Estimates for ideal, clean interfaces

Ag(111) on NbSi2(0001) (C40 structure); ML-predicted r²SCAN+rVV10 (remark: this method has passed no lab check, and failed one on pairs that react); interface separation energy 2.25 J/m²